A fitted model's guesses for known or invented materials (not calculations).

Crystal  Symmetry  Case  Theory  Remark  Result
AgGaMoO₇Zn₂  P2₁, no. 4  -  ML-DFT (r2SCAN)  -  electron band mass 1.82 m_0
divanadium pentoxide  P2₁/m, no. 11  Cl_O center  ML-r2SCAN+rVV10 with HSE06 band edges  further charges may be stable  charge-state transition level (+1/0) referenced to the VBM 2.31 eV
BBe₂IO₃  R3̄c, no. 167  -  ML-DFT (r2SCAN)  -  effective hole mass 1.67 m_0
Fm-3m Pt(100) on I4/mmm WSi2(001)  -  -  ML-r2SCAN+rVV10  this method failed a lab check  work of separation per unit area 5.52 J/m^2
Al₉Co₄Ti₁₁  Cmmm, no. 65  -  ML-DFT (r2SCAN)  -  rigidity modulus 79 GPa
Zn4Ni3  P-1  (221) surface  ML-DFT (r2SCAN)  -  workfunction 4.68 eV
BaCaMnTe₃  Cmcm, no. 63  -  ML-r2SCAN+rVV10  without LO-TO splitting  highest optical phonon frequency at Γ 218 cm^-1
Be₃Cd₃Mg₃P₁₄Sn₆  P1̄, no. 2  -  ML-DFT (r2SCAN)  -  electronic dielectric permittivity εel (r2SCAN meta-GGA) 9.7
junction between InAs₁₋ₓSbₓ (x = 0.25) and HgₓZn₁₋ₓS (x = 0.6875) on GaSb(001)  -  -  ML-HSE06 + spin-orbit coupling  this method failed a lab check  valence band discontinuity ΔEv (positive if higher in the first layer) 0.72 eV
fcc Al(100) on cubic YZn(100), coincidence cell 3  -  -  ML-r2SCAN+rVV10  this method failed a lab check  work of separation per unit area 2.62 J/m^2
MoS₈W₃  P6̄m2, no. 187  temp. 300 K  ML-r2SCAN+rVV10  -  lattice thermal conductivity κ_pure of isotopically pure material 140 W m⁻¹ K⁻¹
N₂ThV  P4/mmm, no. 123  -  ML-DFT (r2SCAN)  -  electrical resistivity at 300 K 34.6 μΩ cm
GaNbO₈Te₂(100) slab  Pca2₁, no. 29  -  ML-r2SCAN+rVV10  -  specific surface energy 0.86 J/m^2
AgAlF₁₁H₄MgRb  P1̄, no. 2  -  ML-DFT (r2SCAN)  -  effective hole mass 39 m_0
two-layer WSe₂ slab  -  -  ML-r2SCAN+rVV10  this method failed a lab check  separation energy per unit area 0.350 J/m^2
Ag₂Be₃Hg₂SiTe₈  C2, no. 5  -  ML-DFT (r2SCAN)  -  estimated bandgap energy 1.09 eV
BaO₃Sb  R3̄, no. 148  Se_O center  ML-hybrid DFT (HSE06)  further charges may be stable  charge-state transition level (+1/0) referenced to the VBM 0.15 eV
F₁₁SnTi₂  Ima2, no. 46  -  ML-DFT (r2SCAN)  -  effective hole mass 7.4 m_0
junction between HgₓMg₁₋ₓS (x = 0.1875) and InₓGa₁₋ₓAs (x = 0.0625) on GaAs(110)  -  -  ML-HSE06 + spin-orbit coupling  this method failed a lab check  valence band discontinuity ΔEv (positive if higher in the first layer) -1.98 eV
Ir(111)/Al-terminated Ti₂AlN(0001) (211 MAX type) interface  -  -  ML-r2SCAN+rVV10  this method failed a lab check  interface separation energy 5.01 J/m^2
Ca₂MnO₆Zr  P2₁/c, no. 14  -  ML-r2SCAN+U  -  effective hole mass 4.8 m_0
gadolinium orthoniobate  P2/c, no. 13  -  ML-DFT-PBEsol  without LO-TO splitting  highest optical phonon frequency at Γ 786 cm^-1
Hf₃Ta/amorphous ZrO₂ interface  -  -  ML-DFT (r2SCAN)  a learned potential made the glass; this method failed a lab check  effective work function (EWF) 3.71 eV
W(110)/MgTiO₃(101̄4) (ilmenite type) interface  -  -  ML-r2SCAN+rVV10 with HSE06 band edges  -  electron Schottky barrier 0.95 eV